Surrogate-model predictions

Pb(111) on a TiSi(210) substrate | ML-r2SCAN+rVV10 (remark: this method has passed no lab check, and failed one on pairs that react) | ideal work of separation (W_sep): 1.17 J/m2
F-43m SiGe(110) on P63/mmc LiO(0001) | ML-r2SCAN+rVV10 | separation work: 0.73 J/m2